Estimates, from a fitted model

compound | ML-estimated average atomic volume [Å³]
HoSi2Ir is 17.10
NaGe3H5SN4O3 [P2_1/c] is 12.38
YNaTeO3F2 is 14.34
Tl2SrS2 is 28.6
Cs2VCuSe4 is 32.0
Ag2Ga3 [P-3m1] is 18.01
Sm2K3Cl9 is 29.0
KAgCuSi4Se10 is 25.5